Compound; Symmetry; Case; Functional; Remark; Result
WMnNi2O6; R3, #146; -; ML-HSE06; -; predicted band gap 3.01 eV
AlZn2CuS4; I-42m, #121; sulfur-site vacancy; ML-DD-RSH-CAM; further charges may be stable; ε(0/−) − Ev 3.24 eV
amorphous Si57Ti27Mg16 oxide; -; -; ML-HSE06; a learned potential made the glass; predicted band gap including tail states 4.43 eV
Sn in Rh at 800 K; -; -; ML-r2SCAN; -; intergranular segregation free energy -0.53 eV